Estimates, from a fitted model

Columns: ML-estimated elastic constant C13 [GPa]; ML-estimated Debye temperature [K]; ML-estimated thermal conductivity [W/m·K]; ML-estimated T_m [kelvins]
La2Zr3N6 | 100 471 3.57 2249
PdN2 | 80 421 60 1071
Pd0.06Rh1.94B | 210 373 16.7 1647
Mg0.96Mn0.04H2O2 | 9 570 12.9 995
Mn3V8As7 | 64 366 4.11 1606
Sn3GeI2Cl6 | 11 143 0.53 478
LiGaSn3S5 | 17 231 1.06 962
B2Ru5Sn | 190 373 14.1 1886
RbSe | 10 150 0.84 883
DyEr2Co20Mo4Pt2 | 110 390 9.7 1600
Al0.19Sc0.81N | 100 840 8.3 2672
GaCO3 | 69 559 5.4 1159
Sr2ErMg2 | 20 193 20.1 943
Be2Si0.9Sn0.1O4 | 110 866 13.1 1987
CrGe2 | 59 467 3.87 1200
Gd3Ge2Al3Ru (space group P-62m, #189) | 63 323 6.5 1792
VGe2 | 58 492 10.2 1442
Lu0.6Fe0.4VO4 | 80 404 3.35 1573